ZnCu3Ga2 (P6/mmm) by ML-DFT-r2SCAN → ħω_p 6.81 eV